A fitted model's guesses for real and hypothetical materials (not calculations)

We ran ML-r²SCAN on La8Ni6Ru17Si11 [No. 6] and found that its C12 is 113 GPa.
We ran ML-r²SCAN on AlAu8Cu3Sn2Zr4 [No. 25] and found that its C12 is 110 GPa.
When Hf6MnSb2 [No. 189] is calculated with ML-r²SCAN, the C12 is 91 GPa.
We ran ML-r²SCAN on NiZr2S4 [Fd-3m] and found that its C12 is 65 GPa.
When GaInMo2O8 [No. 164] is calculated with ML-r2SCAN+U, the C12 is 48 GPa.
We ran ML-r²SCAN on Mg4PdZn [P4/mmm] and found that its C12 is 40 GPa.
When Cr2Ge10Se8Sr2Zr [No. 12] is calculated with ML-r2SCAN+rVV10, the C12 is 31 GPa.
When GaP2S3Y6 [No. 12] is calculated with ML-r²SCAN, the C12 is 33 GPa.
We ran ML-r²SCAN on As4IrNb [No. 8] and found that its C12 is 68 GPa.
When Ba4CaN6V3 [No. 229] is calculated with ML-r²SCAN, the C12 is 46 GPa.
When Al3As3Pd3Pt2Ti2Y2 [No. 146] is calculated with ML-r²SCAN, the C12 is 101 GPa.
When Mg3Ir7B2 [C2/m] is calculated with ML-r²SCAN, the C12 is 153 GPa.
We ran ML-r2SCAN+U on LaSmCr2O8 [I-4m2] and found that its C12 is 47 GPa.
When CaScCo2Al [Imm2] is calculated with ML-r²SCAN, the C12 is 54 GPa.
We ran ML-r²SCAN on GaPd8Si2 [No. 12] and found that its C12 is 146 GPa.
When InLa3MnS7 [No. 173] is calculated with ML-r²SCAN, the C12 is 32 GPa.